Estimates for ideal, clean interfaces

According to ML-predicted r2SCAN+rVV10, R32 Ni3Se2(01-12) on I-42d CuInS2(101) (remark: this method failed a lab check: work of separation) has a work of separation of 0.73 J/m².
According to ML-predicted r2SCAN+rVV10, iron(110)/CoO-terminated PtCoO$_2$(01$\bar{1}$1) (remark: this method has passed no lab check, and failed one on pairs that react) has a work of separation of 3.23 J/m².
According to ML-predicted r2SCAN+rVV10, cubic ceria(111) covered by hexagonal titanium silicon carbide (0001) (remark: this method failed a lab check: work of separation) has a work of separation of 3.79 J/m².
According to ML-predicted r2SCAN+rVV10, I4/mmm WSi2(101) on I41/amd Sn(110) has a work of separation of 2.09 J/m².
According to ML-predicted r2SCAN+rVV10, hexagonal CoSn(0001) covered by cubic lanthanum hexaboride (111) has a work of separation of 2.66 J/m².
According to ML-predicted r2SCAN+rVV10, CuPd(110)/calcium fluoride (111) (remark: this method failed a lab check: a work of adhesion's change between two substrates) has a work of separation of 0.53 J/m².
At the ML-predicted r2SCAN+rVV10 level, Pm-3m LaZn(100) on Im-3m V(100) shows a work of separation of 3.09 J/m².
According to ML-predicted r2SCAN+rVV10, orthorhombic zinc orthostannate (100) [spinel (110)] covered by tetragonal Ta$_3$B$_2$(110) (remark: this method failed a lab check: work of separation) has a work of separation of 3.48 J/m².
At the ML-predicted r2SCAN+rVV10 level, hexagonal cobalt(0001) covered by orthorhombic SrSn(010) shows a work of separation of 1.67 J/m².
According to ML-predicted r2SCAN+rVV10, cubic zinc telluride (111)A covered by hexagonal molybdenum diselenide (0001) has a work of separation of 0.26 J/m².
According to ML-predicted r2SCAN+rVV10, CuZn(110)/Mo-terminated trimolybdenum silicide (110) (remark: this method has passed no lab check, and failed one on pairs that react) has a work of separation of 4.1 J/m².
At the ML-predicted r2SCAN+rVV10 level, monoclinic tantalum triselenide (001) covered by tetragonal tantalum arsenide (101) shows a work of separation of 1.09 J/m².
At the ML-predicted r2SCAN+rVV10 level, cerium(111)/tantalum hemicarbide (01$\bar{1}$1) (remark: this method has passed no lab check, and failed one on pairs that react) shows a work of separation of 3.15 J/m².
According to ML-predicted r2SCAN+rVV10, calcium(001)/TaN-terminated ditantalum nitride (10$\bar{1}$1) (remark: this method has passed no lab check, and failed one on pairs that react) has a work of separation of 1.91 J/m².
At the ML-predicted r2SCAN+rVV10 level, cubic beryllium selenide (100) covered by tetragonal Ba$_2$HfS$_4$(001) shows a work of separation of 1.34 J/m².
According to ML-predicted r2SCAN+rVV10, cubic zinc telluride (110) covered by tetragonal tantalum dioxide (110) (remark: this method failed a lab check: work of separation) has a work of separation of 0.55 J/m².